According to ML-r²SCAN, RbSiNH4F14 in C2 has an electron effective mass of 18.4 m_e.

According to ML-r2SCAN+rVV10, C13H10FNO4S in Pc has an electron effective mass of 7.5 m_e.

According to ML-r2SCAN+U, Fe6NiAs2W2O17 in P321 has an electron effective mass of 3.3 m_e.

At the ML-r2SCAN+rVV10 level, KRb3Hf2P4 in C2/c shows an electron effective mass of 1.30 m_e.

At the ML-r2SCAN+rVV10 level, CsK5LiSe2Br15 in P21 shows an electron effective mass of 1.53 m_e.

According to ML-r²SCAN, SrTh(PO4)2 in C2 has an electron effective mass of 24.5 m_e.

According to ML-r2SCAN+rVV10, Tl2TeBr4 in I4/mmm has an electron effective mass of 0.42 m_e.

According to ML-r2SCAN+rVV10, C4H8CuI2O6 in P21/c has an electron effective mass of 20.5 m_e.

According to ML-r²SCAN, Ca2Cd3Te2PbO12 in R-3 has an electron effective mass of 0.60 m_e.

According to ML-r2SCAN+U, SrLaScMnO6 in P-1 has an electron effective mass of 1.07 m_e.

At the ML-r2SCAN+rVV10 level, SrCdSiS4 in I-4 shows an electron effective mass of 0.43 m_e.

At the ML-r2SCAN+rVV10 level, Fr3Tb6Sc6Tl9NiBr28 in P21/c shows an electron effective mass of 2.72 m_e.